Surrogate-model predictions

Crystal, Method, Remark, Result
interface between Ce(111) and MoN(0001), ML-r2SCAN+rVV10, "this method has passed no lab check, and failed one on pairs that react", reversible work per unit area to separate the interface into two free surfaces 4.15 J/m2
hexagonal WB2(0001)/cubic TiC(100) interface, ML-r2SCAN+rVV10, -, work per unit area to separate the interface into two free surfaces 4.69 J/m2
tetragonal AgGaSe2(110)/tetragonal BaTiO3(110) interface, ML-r2SCAN+rVV10, -, work per unit area to separate the interface into two free surfaces 0.97 J/m2
interface between Zr(0001) and C54-type TiSi2(010), ML-r2SCAN+rVV10, "this method has passed no lab check, and failed one on pairs that react", reversible work per unit area to separate the interface into two free surfaces 3.74 J/m2
body-centered cubic Ta(110)/cubic K2O(111) interface, ML-r2SCAN+rVV10, this method failed a lab check: work of separation, work per unit area to separate the interface into two free surfaces 0.47 J/m2
cubic LaCd(111)/monoclinic Nb2O5(100) interface, ML-r2SCAN+rVV10, this method failed a lab check: work of separation, work per unit area to separate the interface into two free surfaces 2.14 J/m2
interface between Al3Sc(111) and Ta-ended Ta2AlC(0001), ML-r2SCAN+rVV10, "this method has passed no lab check, and failed one on pairs that react", reversible work per unit area to separate the interface into two free surfaces 3.94 J/m2
Fm-3m ErAs(100) on P-4m2 Si3Ge(210) [diamond structure (310)], ML-r2SCAN+rVV10, this method failed a lab check: work of separation, work per unit area to separate the interface into two free surfaces 1.24 J/m2
trigonal Ti2O(01-11)/ilmenite-type CaSnO3(01-12) interface, ML-r2SCAN+rVV10, this method failed a lab check: work of separation, work per unit area to separate the interface into two free surfaces 2.64 J/m2
interface between K(110) and ZnTiO3(0001), ML-r2SCAN+rVV10, this method failed a lab check: a work of adhesion's change between two substrates, reversible work per unit area to separate the interface into two free surfaces 1.04 J/m2
cubic CsBr(110)/rhombohedral TlBiS2(10-14) interface, ML-r2SCAN+rVV10, -, work per unit area to separate the interface into two free surfaces 0.35 J/m2
orthorhombic Ag3Sn(100)/tetragonal MgSiAs2(100) interface, ML-r2SCAN+rVV10, this method failed a lab check: work of separation, work per unit area to separate the interface into two free surfaces 1.1 J/m2
cubic antiperovskite Na3OCl(110)/orthorhombic RuSb2(110) interface, ML-r2SCAN+rVV10, -, work per unit area to separate the interface into two free surfaces 0.75 J/m2
H-phase Ti2AlN(0001)/orthorhombic YF3(010) interface, ML-r2SCAN+rVV10, this method failed a lab check: work of separation, work per unit area to separate the interface into two free surfaces 0.97 J/m2
Pm-3m HoHg(111) on I4/mmm Mn3Ga(001), ML-r2SCAN+rVV10, -, work per unit area to separate the interface into two free surfaces 2.45 J/m2
tetragonal TiAl3(001)/cubic InP(100) interface, ML-r2SCAN+rVV10, this method failed a lab check: work of separation, work per unit area to separate the interface into two free surfaces 2.81 J/m2